| crystal | space group | theory | ε$_∞$ |
|---|---|---|---|
| Al$_{10}$C$_5$Se$_2$S$_3$ | No. 21 | ML-HSE | 5.94 |
| PdZnY$_2$O$_6$ | No. 14 | ML-HSE | 5.42 |